Output of a DFT surrogate for real and hypothetical materials (not first-principles results):

According to ML-r2SCAN, the CuV/a-ZrO<sub>2</sub> interface (remark: a learned potential made the glass; this method failed a lab check) has an effective work function of 4.01 eV.

According to ML-r2SCAN, the RhTi/a-Al<sub>2</sub>O<sub>3</sub> interface (remark: a learned potential made the glass; this method failed a lab check) has an effective work function of 4.00 eV.

According to ML-r2SCAN, the GaSi/a-HfO<sub>2</sub> interface (remark: a learned potential made the glass; this method failed a lab check) has an effective work function of 3.78 eV.

At the ML-r2SCAN level, Y3Ta on amorphous SiO2 (remark: a learned potential made the glass; this method failed a lab check) shows an effective work function of 3.20 eV.

According to ML-r2SCAN, crystalline VW on amorphous HfSiO4 (remark: a learned potential made the glass; this method failed a lab check) has an effective work function of 4.28 eV.

At the ML-r2SCAN level, the Ta<sub>3</sub>Ru/a-ZrO<sub>2</sub> interface (remark: a learned potential made the glass; this method failed a lab check) shows an effective work function of 3.96 eV.

According to ML-r2SCAN, Zr3Sn on amorphous HfSiO4 (remark: a learned potential made the glass; this method failed a lab check) has an effective work function of 3.98 eV.

According to ML-r2SCAN, crystalline Pb3HfN4 on amorphous HfO2 with 2 O/nm² between them (remark: a learned potential made the glass; this method failed a lab check) has an effective work function of 4.43 eV.

At the ML-r2SCAN level, the AlSb/a-HfO<sub>2</sub> interface (remark: a learned potential made the glass; this method failed a lab check) shows an effective work function of 3.53 eV.

At the ML-r2SCAN level, ZrOs on amorphous SiO2 (remark: a learned potential made the glass; this method failed a lab check) shows an effective work function of 3.63 eV.

At the ML-r2SCAN level, the Fe<sub>3</sub>Os/a-HfSiO<sub>4</sub> interface (remark: a learned potential made the glass; this method failed a lab check) shows an effective work function of 4.52 eV.

According to ML-r2SCAN, largely disordered CaPt on amorphous SiO2 (remark: a learned potential made the glass; this method failed a lab check) has an effective work function of 3.02 eV.

At the ML-r2SCAN level, crystalline Ir3Ru on amorphous Al2O3 with 4.5 O/nm² between them (remark: a learned potential made the glass; this method failed a lab check) shows an effective work function of 5.95 eV.

At the ML-r2SCAN level, Y3La on amorphous ZrO2 (remark: a learned potential made the glass; this method failed a lab check) shows an effective work function of 3.59 eV.

At the ML-r2SCAN level, crystalline Ta3ZrC4 on amorphous ZrO2 with 2 O/nm² between them (remark: a learned potential made the glass; this method failed a lab check) shows an effective work function of 4.38 eV.

According to ML-r2SCAN, the BaMo/a-Al<sub>2</sub>O<sub>3</sub> interface, with 7 interfacial O atoms per nm² (remark: a learned potential made the glass; this method failed a lab check) has an effective work function of 3.15 eV.

At the ML-r2SCAN level, the crystalline VWN<sub>2</sub>/a-HfO<sub>2</sub> interface, with 2 interfacial O atoms per nm² (remark: a learned potential made the glass; this method failed a lab check) shows an effective work function of 4.42 eV.

At the ML-r2SCAN level, the Rh<sub>3</sub>Fe/a-ZrO<sub>2</sub> interface (remark: a learned potential made the glass; this method failed a lab check) shows an effective work function of 4.66 eV.

At the ML-r2SCAN level, the HfCo<sub>3</sub>/a-HfSiO<sub>4</sub> interface (remark: a learned potential made the glass; this method failed a lab check) shows an effective work function of 4.16 eV.

At the ML-r2SCAN level, the Ti<sub>3</sub>Sr/a-HfO<sub>2</sub> interface (remark: a learned potential made the glass; this method failed a lab check) shows an effective work function of 3.24 eV.

According to ML-r2SCAN, the Sb<sub>3</sub>Tl/a-HfO<sub>2</sub> interface (remark: a learned potential made the glass; this method failed a lab check) has an effective work function of 4.28 eV.

According to ML-r2SCAN, the W<sub>3</sub>La/a-ZrO<sub>2</sub> interface (remark: a learned potential made the glass; this method failed a lab check) has an effective work function of 3.57 eV.

According to ML-r2SCAN, CaRu3 on amorphous HfO2 with 2 O/nm² between them (remark: a learned potential made the glass; this method failed a lab check) has an effective work function of 3.63 eV.

At the ML-r2SCAN level, the AlCo/a-ZrO<sub>2</sub> interface (remark: a learned potential made the glass; this method failed a lab check) shows an effective work function of 3.88 eV.